manganous sulfide (MnS) (space group F-43m, cubic), diffusion of interstitial Mn, ion charge: 2, path: the easiest by ML-r2SCAN on a learned potential's paths -> migration barrier 1.00 eV
Ca4Si3O9(OH)2 (space group Ama2), O migration by the vacancy mechanism, charge: -2, path: the easiest by ML-HSE06 on a learned potential's paths -> migration barrier 0.70 eV
O4RuSr (space group C2/c, monoclinic), Vac(Sr) migration, ion charge: 2, path: the easiest by ML-HSE06 on a learned potential's paths -> migration barrier 0.98 eV
carbon dioxide (CO2) (space group P4_2/mnm, tetragonal), diffusion of interstitial O, path: the easiest by ML-r2SCAN on a learned potential's paths -> migration barrier 0.30 eV